Properties predicted by machine learning (not first-principles results):

At the ML-HSE level, the point defect S_i in rhombohedral W19S36 (R3, no. 146) (remark: further charges may be stable) shows a transition level above valence band (+1/0) of 0.2 eV.

At the ML model of a dielectric-dependent hybrid + SOC level, the KNb0.75Ta0.25O3/Ca0.5Ba0.5SnO3 heterojunction, strained to SrTiO3 (001) (remark: this method failed a lab check) shows a hole barrier from the first layer into the second of 0.5 eV.

At the ML-r²SCAN level, tetragonal ZnPt3 (I4/mmm, no. 139) shows a bulk modulus of 238 GPa.

According to ML-HSE06 + SOC, the Ga0.5625In0.4375As/Hg0.4375Zn0.5625S0.125Te0.875 heterojunction, strained to AlSb (110) (remark: this method failed a lab check) has an electron barrier from the first layer into the second of 0.8 eV.

According to ML-HSE06 + SOC, the In0.5Ga0.5As0.9375P0.0625/In0.3125Al0.4375Ga0.25As0.5Sb0.5 heterojunction, strained to GaSb (110) (remark: this method failed a lab check) has a hole barrier from the first layer into the second of -0.1 eV.

According to ML-r2SCAN+U and HSE06, PdMoO4 (P2/c) has an electronic permittivity of 7.0.

At the ML-r2SCAN+rVV10 with HSE06 band edges level, Tl(0001) on LaOBr(001) (matlockite structure) shows an electron barrier of 1.0 eV.

At the ML-HSE level, amorphous Si11Te16Se56S17 (remark: a learned potential made the glass) shows a predicted gap without tail states of 2.0 eV.

According to ML-r2SCAN+U, Co2Sc2O7 (R32) has a bulk modulus of 207 GPa.

At the ML-r²SCAN level, Ba2SrWO6 (C2/m) shows a shear modulus of 38 GPa.

At the ML-r2SCAN+rVV10 level, cubic cadmium sulphide(110) surface (F-43m, no. 216) shows an ionization potential of 6.3 eV.

According to ML-RPBE, the (101) surface of MnCu8 (I4/mmm) has an adsorption energy of OH by RPBE of -0.4 eV.

At the ML-r2SCAN+rVV10 level, monoclinic MnRb2P2S6 (P21/c, no. 14) shows a hole mass of 9 m_e.

According to ML-HSE, the point defect Cs_Te in cubic Cs6Te (Fd-3m, no. 227) (remark: further charges may be stable) has a transition level above valence band (+1/0) of 0.7 eV.

At the ML-r²SCAN level, tetragonal RuTi31Sc8C40 (P4/m, no. 83) shows an energy of formation of -0.9 eV per atom.

According to ML-r²SCAN, hexagonal aluminum selenite (P63/m, no. 176) (remark: without LO-TO splitting) has a top optical phonon of 951 cm⁻¹.

At the ML-r²SCAN level, crystalline Ta3V on a-Al2O3 (remark: a learned potential made the glass) shows a unrelaxed work of separation of 3.4 J/m².

At the ML-r2SCAN+rVV10 level, Pd(111) bonded to RhSi(001) (remark: this method failed a lab check) shows a work of separation of 3.8 J/m².

According to ML-r²SCAN, a pair of La_Ta and Ta_La antisite defects in monoclinic lanthanum tantalate (P21/c, no. 14) (charge: 0) has an energy to exchange two nearby atoms of 3.2 eV.

According to ML-r²SCAN, monoclinic magnesium tungsten oxide (P2/c, no. 13) (at 300 K) has an isotopically pure lattice thermal conductivity of 7 W/(m K).

According to ML-r²SCAN, the (010) surface of Ag3NbO4 (C2/c) has an ionization potential of 5.6 eV.

According to ML-r2SCAN+rVV10 with HSE06 band edges, monolayer SnO contacted by Mo(110) (remark: this method failed a lab check) has an electron barrier of 1.8 eV.

At the ML-r²SCAN level, trigonal Sr2RbNBr2 (P-3m1, no. 164) shows an electronic permittivity by r2SCAN of 3.8.

At the ML-r2SCAN with HSE06's shift level, a-Sn0.84La0.08Ge0.08Ox (remark: a learned potential made the glass; this method failed a lab check) shows a predicted Tauc gap of 2.5 eV.

According to ML-r2SCAN+rVV10 with HSE06 band edges, monolayer WSe2 contacted by TiS2 (remark: this method failed a lab check) has an electron barrier of 1.9 eV.

At the ML-r2SCAN with HSE06 band edges level, Li on Mg's site in MgZnSeS (R3m) (in the growth that favours it most) (remark: further charges may be stable) shows a formation energy with Fermi level in mid gap of -0.1 eV.

At the ML-r²SCAN level, rhombohedral Cu2Ni15Sr2(01-15) surface (R-3m, no. 166) shows a surface energy of 1.6 J/m².

According to ML-r2SCAN+rVV10, a-Ge0.42Ta0.36Bi0.22Ox (remark: a learned potential made the glass) has a formation energy of -2.2 eV/atom.

According to ML-r2SCAN+rVV10, a-Se0.47In0.23Ge0.2Ga0.1 (remark: a learned potential made the glass) has a formation energy of -0.4 eV/atom.

According to ML-r2SCAN+rVV10, rhombohedral PuK2I6 (R-3, no. 148) has a mean electron mass of 10 electron masses.

At the ML-r²SCAN level, cubic NbNaCs2F6(110) surface (Fm-3m, no. 225) shows an ionization potential of 2.9 eV.

According to ML-r²SCAN, hexagonal AlGa3Li4Ge4 (P63mc, no. 186) has a bulk modulus of 58 GPa.